ML-DFT-r2SCAN gives AgRh4Zn2In (No. 123) a reflectivity for light of wavelength 450 nm of 52 %.
ML-DFT-r2SCAN predicts that Zr2ZnAg6Te3 (No. 25) has a reflectivity for light of wavelength 450 nm of 44 %.
ML-DFT-r2SCAN predicts that Sr2Pd4RhGe3 (P-4m2) has a reflectivity for light of wavelength 450 nm of 47 %.
ML-DFT-r2SCAN gives Sc2WRh9 (No. 123) a reflectivity for light of wavelength 450 nm of 61 %.
ML-DFT-r2SCAN gives Sc6Ir2Si (No. 71) a reflectivity for light of wavelength 450 nm of 47 %.
ML-DFT-r2SCAN gives YSc2Zn2 (No. 63) a reflectivity for light of wavelength 450 nm of 48 %.
ML-DFT-r2SCAN gives CsCo2As2 (No. 139) a reflectivity for light of wavelength 450 nm of 33 %.
ML-DFT-r2SCAN predicts that BaSr6Ca8 (No. 148) has a reflectivity for light of wavelength 450 nm of 62 %.
ML-DFT-r2SCAN gives Ca3Zn3Pt2 (Cmcm) a reflectivity for light of wavelength 450 nm of 53 %.
ML-r²SCAN+rVV10 predicts that Ca2SnAgSb4 (P-4m2) has a reflectivity for light of wavelength 450 nm of 49 %.
ML-DFT-r2SCAN predicts that HfZrCuZn (No. 123) has a reflectivity for light of wavelength 450 nm of 46 %.
ML-DFT-r2SCAN predicts that Y2CoNi (No. 225) has a reflectivity for light of wavelength 450 nm of 44 %.
ML-DFT-r2SCAN predicts that ZrCuIn (No. 216) has a reflectivity for light of wavelength 450 nm of 47 %.
ML-DFT-r2SCAN predicts that SrRh4Ge6 (I-42m) has a reflectivity for light of wavelength 450 nm of 53 %.
ML-r²SCAN+rVV10 predicts that Y5TlTe4 (I4/m) has a reflectivity for light of wavelength 450 nm of 30 %.
ML-DFT-r2SCAN predicts that NbNi9Ga2 (No. 12) has a reflectivity for light of wavelength 450 nm of 59 %.
ML-DFT-r2SCAN gives Li4VCuRu3Au4 (No. 47) a reflectivity for light of wavelength 450 nm of 61 %.
ML-DFT-r2SCAN gives Sc2Mg2CuAgPd2 (No. 162) a reflectivity for light of wavelength 450 nm of 37 %.
ML-DFT-r2SCAN predicts that Sc9Cu3H4S4O7 (No. 99) has a reflectivity for light of wavelength 450 nm of 23 %.
ML-DFT-r2SCAN predicts that ZnAu4Al2 (P63/mmc) has a reflectivity for light of wavelength 450 nm of 70 %.
ML-DFT-r2SCAN predicts that Nb3Al3N (No. 227) has a reflectivity for light of wavelength 450 nm of 50 %.
ML-DFT-r2SCAN predicts that Mg6IrAl5 (No. 65) has a reflectivity for light of wavelength 450 nm of 68 %.
ML-DFT-r2SCAN gives LaYCu2GeSi (No. 156) a reflectivity for light of wavelength 450 nm of 36 %.
ML-DFT-r2SCAN predicts that CoPd6Cu (No. 123) has a reflectivity for light of wavelength 450 nm of 64 %.